A fitted model's guesses for materials that may not exist

Crystal	Space group	Case	Functional	Result
La3Mg2TaO9	P2_1/c	(001)-oriented surface	ML-r²SCAN	valence band maximum below the vacuum level 5.33 eV
Y2HfN3	Fddd	neutral N vacancy, N-rich	ML-r²SCAN	formation enthalpy 4.45 eV